{"compound": "Ca4GeS5", "space_group": "I4, tetragonal", "method": "ML-DFT (r2SCAN)", "hole effective mass mh* [mₑ]": 1.1}
{"compound": "PdF2", "space_group": "Pbcn, orthorhombic", "method": "ML-r2SCAN+U", "hole effective mass mh* [mₑ]": 2.7}
{"compound": "DyKSe2", "space_group": "I41md, tetragonal", "method": "ML-DFT (r2SCAN)", "hole effective mass mh* [mₑ]": 0.7}
{"compound": "Ba2CdWO6", "space_group": "P21/c, monoclinic", "method": "ML-DFT (r2SCAN)", "hole effective mass mh* [mₑ]": 2.0}
{"compound": "Sr3H5Cl", "space_group": "Cmcm, orthorhombic", "method": "ML-DFT (r2SCAN)", "hole effective mass mh* [mₑ]": 0.8}
{"compound": "ZnCoF4", "space_group": "C2/c, monoclinic", "method": "ML-r2SCAN+U", "hole effective mass mh* [mₑ]": 19}
{"compound": "CaYAlO4", "space_group": "Pnma", "method": "ML-DFT (r2SCAN)", "hole effective mass mh* [mₑ]": 2.7}
{"compound": "Ca2InMoO6", "space_group": "C2/m", "method": "ML-r2SCAN+U", "hole effective mass mh* [mₑ]": 9}
{"compound": "BePCl3OF2", "space_group": "P1", "method": "ML-r2SCAN+rVV10", "hole effective mass mh* [mₑ]": 10}
{"compound": "Ba6Ni5O15", "space_group": "R32, rhombohedral", "method": "ML-r2SCAN+U", "hole effective mass mh* [mₑ]": 16}
{"compound": "Mn5Fe2O8", "space_group": "P1, triclinic", "method": "ML-r2SCAN+rVV10, without spin-orbit coupling, averaged at 300 K, over all directions", "average hole effective mass [mₑ]": 5}
{"compound": "CsRbBi", "space_group": "R3m", "method": "ML-r2SCAN+rVV10", "hole effective mass mh* [mₑ]": 2.1}